Machine-learning estimates, not calculations

bixbyite Sc2O3, 1NN complex of Ta substituting for Sc with an extra F atom between lattice sites by surrogate HSE06 (remark: shallow levels aren't counted) => 0/-1 ionization level above the VBM 4.97 eV
monoclinic HfO2, substitutional La on the Hf site directly beside the O_i defect by ML-estimated HSE06 => binding energy (positive if they attract) (between neutral defects) 1.09 eV
litharge-type SnO, Mg occupying one Sn site in the first coordination shell of an extra Fe atom between lattice sites by ML-predicted HSE06 => binding energy (positive if they attract) (Fermi level at the conduction band's bottom) 1.6 eV
theta-Al2O3, V_Al-Ni_i pair by ML-predicted HSE06 => binding energy of the pair in charge state +1 3.81 eV
zinc-blende InP, 0 state of W_int by ML-predicted HSE06 => migration enthalpy 1.18 eV
WSe2 (P63/mmc), Pd migration by the interstitial mechanism, bulk 2H, charge 0 by estimated r2SCAN => activation energy for migration 0.78 eV
SiC, As_C + V_C complex with charge +2, 3C by ML-predicted r2SCAN => migration enthalpy 6.4 eV
β-Ga2O3 (C2/m), In at a Ga site next to a Nb atom occupying a Ga site by estimated HSE06 (remark: shallow levels aren't counted) => transition level above valence band (+2/+1) 2.79 eV
ZrO2 (P21/c), scandium migration by the interstitial mechanism, monoclinic, charge +3 by surrogate HSE06 => migration barrier 2.24 eV
Y3Al5O12 (Ia-3d), interstitial In diffusion, garnet, charge +1 by estimated r2SCAN => hopping barrier for long-range diffusion 0.78 eV
β-Si3N4, Ge substituting for Si next to a S_N substitution by surrogate HSE06 (remark: shallow levels aren't counted) => CBM-referenced depth of ε(-1/-3) 0.22 eV
zinc-blende GaP, one O atom in place of a host P atom immediately neighbouring the Zr-on-Ga substitution by ML-predicted HSE06 (remark: shallow levels aren't counted) => location of ε(0/-1) above the valence band edge 2.08 eV
wurtzite GaN, single Ag atom replacing Ga next to a vacant Ga site by ML-estimated HSE06 => binding energy (positive if they attract) (between neutral defects) 1.8 eV
wurtzite AlN, Be on Al's site next to Sc on Al's site by ML-predicted HSE06 => complex binding energy for total charge 0 0.12 eV
HfSiO4 (I41/amd), complex of gallium substituting for oxygen and substitutional silicon on the hafnium sublattice by estimated HSE06 (remark: shallow levels aren't counted) => ε(+3/+1) above the valence band maximum 2.78 eV
tetragonal SrTiO3, O-site Cl with an adjacent O vacancy in charge state +1 by ML-predicted r2SCAN => rate-limiting migration barrier 2.06 eV